Crystal; Symmetry; Method; Remark; Highest phonon wavenumber at q = 0 (without LO–TO splitting) [1/cm]
monoclinic Na2TlPO4; P21/m; ML-r2SCAN meta-GGA; without LO-TO splitting; 1068
SrLuAlO4; P-1; ML-r2SCAN meta-GGA; without LO-TO splitting; 840
CaMo3O7; R3; ML-r2SCANh; without LO-TO splitting; 769
tetragonal Ti3Mg2N6; I-4m2; ML-r2SCAN meta-GGA; without LO-TO splitting; 1083